{"compound": "Ag2SrSe2", "space_group": "P21", "method": "ML-DFT (r2SCAN)", "electron polaron mass [m_e]": 0.208}
{"compound": "Mg4Se3S", "space_group": "Pmn21", "method": "ML-r2SCAN+rVV10 and r2SCAN", "electron polaron mass [m_e]": 0.262}
{"compound": "SnCd2Se4", "space_group": "I-42m", "method": "ML-r2SCAN+rVV10 and r2SCAN", "electron polaron mass [m_e]": 0.165}
{"compound": "La2SrO4", "space_group": "Fd-3m", "method": "ML-DFT (r2SCAN)", "electron polaron mass [m_e]": 0.88}